According to an ML model of the study of adsorption in HSE06 (starting from r²SCAN's structures), a NaGdPd2P2(0001) slab (P-3m1) has a HSE06 adsorption energy of H of -0.11 eV.
According to an ML model of the study of adsorption in HSE06+D4 (starting from r²SCAN's structures), the (103) surface of Ir3ZnIn2 (P4/mmm) has a HSE06+D4 adsorption energy of hydrogen of -1.08 eV.
At the ML-RPBE level, a NbRh3Ga2(0001) slab (P-3m1) shows a RPBE adsorption energy of S of -0.60 eV.
At the ML model of the study of adsorption in HSE06+D4 (starting from r²SCAN's structures) level, an Y5TeB2(0 0 1) slab (I4/mcm) shows an OH adsorption energy (HSE06+D4) of -2.62 eV.